a-Ga₂₈.₁Ge₉.₉O₆₂
functional: ML-r²SCAN+rVV10
remark: a learned potential made the glass
E: 101 GPa

monoclinic Sr₈Ag₂Ge(110) slab in Cm
functional: ML-DFT-PBEsol
surface energy γ: 0.44 J m⁻²

amorphous N37Si60B3 at 2.811 g/cm³
functional: ML-DFT (r2SCAN)
remark: a learned potential made the glass
ε(0): 13.8

tetragonal LuNiB in P4₂/mmc
functional: ML-DFT-PBEsol
K_0: 143 GPa

a-ZrGeTeS (atomic ratio Zr:Ge:Te:S = 7:30:41:22)
functional: ML-r²SCAN+rVV10
remark: a learned potential made the glass
formation energy: -0.16 eV per atom

orthorhombic Tm₅As₂Te in Pnma
functional: ML-r²SCAN+rVV10
remark: 4f levels left out
estimated energy gap: 0.00 eV

hexagonal LaPt₂In₃(10-10) slab in P6/mmm
functional: ML-DFT (r2SCAN)
H₂O adsorption energy (r2SCAN): -0.78 eV

hexagonal Zr₅In₃(10-11) slab in P6₃/mcm
functional: ML-DFT (r2SCAN)
vacuum work function: 3.74 eV

orthorhombic Ba₃RuO₄ in Fddd
functional: ML-DFT (r2SCAN)
plasma energy: 1.21 eV

a-ZrTeSe (atomic ratio Zr:Te:Se = 27:48:25)
functional: ML-r²SCAN+rVV10
remark: a learned potential made the glass
formation energy: -0.66 eV per atom

YTaO₄(001) [P2/c] deposited on Cu₃VSe₄(110) [P-43m]
functional: ML-r²SCAN+rVV10
remark: this method failed a lab check
work of separation: 0.65 J m⁻²

monoclinic CaWO₄ in P2/c, N-on-O substitution
functional: ML-hybrid DFT (HSE06)
remark: further charges may be stable
transition level ε(0/1-) measured from the VBM: 2.05 eV

La₀.₅Bi₀.₅Ga₀.₇₅In₀.₂₅O₃/LaGaO₃, coherently strained to (001)-oriented KTaO₃
functional: an ML model of a dielectric-dependent hybrid+SOC
remark: this method failed a lab check
conduction band offset ΔE_c (positive if lower in La₀.₅Bi₀.₅Ga₀.₇₅In₀.₂₅O₃): 0.80 eV

MgMn3Te4 in P-4m2
functional: ML-r²SCAN and r²SCAN+rVV10
static k value: 7.9

CaₓPb₁₋ₓZrO₃ (x = 0.5)/PbZrₓTi₁₋ₓO₃ (x = 0.25), coherently strained to (001)-oriented PbHf₀.₇₅Sn₀.₂₅O₃
functional: an ML model of a dielectric-dependent hybrid+SOC
remark: this method failed a lab check
valence band offset ΔE_v (positive if lower in PbZr₀.₂₅Ti₀.₇₅O₃): 0.01 eV

trigonal Hf₃Mn₈Al in P3m1, neutral Hf vacancy defect, in the hafnium-rich limit
functional: ML-DFT (r2SCAN)
formation enthalpy: 3.38 eV

tetragonal Hf₂CrGa₂ in P4/mbm
functional: ML-DFT (r2SCAN)
shear modulus G: 86 GPa

trigonal Y₂ZnCu₃ in P3m1
functional: ML-DFT (r2SCAN)
K_0: 81 GPa

Cs3Ga6IrS12 in R3, (10-11) surface
functional: ML-r²SCAN+rVV10
ionization energy: 4.42 eV

orthorhombic LaSc₃Se₆ in Cmcm, Se interstitial migration, path: the easiest
functional: ML-HSE06 on a learned potential's paths
migration energy barrier: 0.51 eV

hexagonal Zr₅InSb₃ in P6₃/mcm
functional: ML-DFT (r2SCAN)
remark: without LO-TO splitting
top zone-centre optical mode: 251 cm^-1

a-Al₁₉.₅P₁₀.₁Hf₅.₂O₆₅.₁
functional: ML-DFT (r2SCAN)
remark: a learned potential made the glass
ε(0): 7.49

Sm(SO4)(OH) in P21/c
functional: ML-DFT (r2SCAN)
high-frequency relative permittivity: 3.02

LaBiO3 in Pnma
functional: ML-r²SCAN+U and HSE06
high-frequency relative permittivity: 4.82

cubic TiFeO₃ in Pm-3m
functional: ML-r²SCAN, quasi-harmonic to first order
average linear CTE at 300 K (r2SCAN): 10.1 10⁻⁶/K

amorphous Al47La32Ta15Si6 oxide
functional: ML-hybrid DFT (HSE06)
remark: a learned potential made the glass
estimated bandgap with tail states: 5.36 eV

Na6Pa2Ta3Tl9Se20 in I-43m
functional: ML-DFT (r2SCAN)
shear modulus G: 7.3 GPa

monolayer Sb2Te3 on Ru(10-10)
functional: ML-r²SCAN+rVV10 with HSE06 band edges
remark: this method failed a lab check
Schottky barrier height for electrons: -0.13 eV

tetragonal Li₂Hf₈SiN₈(101) slab in P4/mmm
functional: ML-DFT-PBEsol
vacuum work function: 2.89 eV

orthorhombic Sc₅Hf₅Si₆(100) slab in Amm2
functional: ML-RPBE
O adsorption energy (RPBE): -3.26 eV

monoclinic BiB₃O₆ in P2₁/c, Si-on-B substitution
functional: ML-DD-RSH-CAM
remark: further charges may be stable
transition level ε(1+/0) measured from the VBM: 5.09 eV

FeTa3(VO4)6 in C2221
functional: ML-r²SCAN+U and HSE06
static k value: 20.8